About these data: all values are estimated by a machine-learned model of the named method and are neither calculated nor measured. Some random noise has been added.

If ML-estimated r2SCAN is used for a layer of W(110) on a substrate of Ta-terminated tungsten carbide-type TaN(10-12) with 10.5 atoms of Al per square nanometre sandwiched between them (remark: not checked against measurements), the resulting work of separation after relaxation is 3.64 J m-2.
For reference, the ML-estimated r2SCAN energy of segregation (dopant at the optimal interface site minus dopant in the semiconductor) for an interface between Yb$_3$Si$_5$ (AlB2 type with ordered vacancies) and Ge(001) containing the B interstitial (remark: an idealized interface) is -1.55 eV.
For a system consisting of BaGe (relaxed from COD 2311050) on Si(001) with S at a site normally held by Si at the interface (remark: an idealized interface), the ML-estimated r2SCAN best-site segregation energy (interface minus semiconductor interior) is -3.1 eV.
ML-estimated r2SCAN+rVV10 puts the separation energy per unit area (after relaxation, impurity kept on the side that minimizes the energy) for the Ru(0001)/YVO$_4$(100) interface with Si at a dose of 1.1e15 cm^-2 (remark: this method failed a lab check: a work of adhesion's change between two substrates) at about 1.5 J m-2.
The ML-estimated r2SCAN+rVV10 result for the relaxed adhesion energy (work per area to split the interface, minimized over which surface keeps the impurity) of a film of Cu(001) on rock salt-type TaN(001) with 8.3e14 Mn atoms per square centimetre at the interface (remark: this method has passed no lab check, and failed one on pairs that react) is about 4.1 J m-2.
With the ML-estimated r2SCAN functional, the interface segregation energy (referenced to the dopant inside the semiconductor, negative if the best interface site attracts it) for the Hf_i defect at an interface site in the Ru (hcp)/SiGe(110) stack (remark: an idealized interface) works out to -4.0 eV.
What does ML-estimated HSE06 give for the pairing energy (neutral defects, positive if bound) of a Pt substitutional on Si complexed with a Sb substitutional on Si in zinc-blende SiGe (an ordered alloy)? about 1.4 eV.
Density functional theory with ML-estimated HSE06 puts the binding energy (positive if they attract) (between neutral defects) for Si(B)-Sc(i) in cubic BAs at 0.1 eV.
Based on ML-estimated HSE06, the complex binding energy for neutral defects (positive = bound) for As on O's site next to Re on Al's site in theta-Al2O3 (C2/m) is estimated at 2.12 eV.
The entry for CuZn(110) on TaSi$_2$(11-21) with 9.6e14 H atoms per square centimetre trapped beneath the film (remark: this method has passed no lab check, and failed one on pairs that react) records the ML-estimated r2SCAN+rVV10 work of adhesion (energy per area to part the interface into relaxed surfaces, leaving the impurity where the energy is lower) as 1.7 J m-2.
The segregation energy (dopant energy at the best interface site minus that inside the semiconductor) obtained with ML-estimated r2SCAN for one Pt atom in an interstitial position at the buried interface of CaGe (CrB type)-covered Si(110) (remark: an idealized interface) is -2.22 eV.
If you need the work of separation after relaxation for the Sn(100)/B-terminated HfB$_2$(0001) interface after the addition of F at 4.9 atoms per nm² (remark: not checked against measurements), ML-estimated r2SCAN gives 1.0 J m-2.
ML-estimated HSE06 predicts the binding energy (positive if they attract) (between neutral defects) for the zirconium–magnesium complex ($\mathrm{Zr_{i}}$–$\mathrm{Mg_{Ge}}$) in α-germanium to be about 2.0 eV.
Question: For a pair made of interstitial Na and a substitutional Cl impurity at the O site in rock-salt magnesia, what is the binding energy (neutral pair from neutral constituents, isolated defects minus complex) in ML-estimated HSE06? Answer: about -0.2 eV.
In ML-estimated r2SCAN, the dopant segregation energy associated with an extra Zr atom between lattice sites at the interface between Sn and Si(001) (remark: an idealized interface) is -1.85 eV.
Checked the ML-estimated HSE06 complex binding energy (positive = bound) for neutral defects for the (Sb_O + Sc_i) complex in cassiterite (SnO2) and got about 0.1 eV.
The ML-estimated r2SCAN+rVV10 data give the relaxed work of separation for Ni(001)/TiN(001) with C at a dose of 1.4e15 cm^-2 between film and substrate (remark: this method has passed no lab check, and failed one on pairs that react) as about 0.6 J m-2.
This section concerns Cu on a lattice site complexed with an interstitial Zr atom in diamond cubic Si (Fd-3m), whose pair binding energy for neutral pair from neutral constituents (> 0 is attractive) in ML-estimated HSE06 is about 2.7 eV.
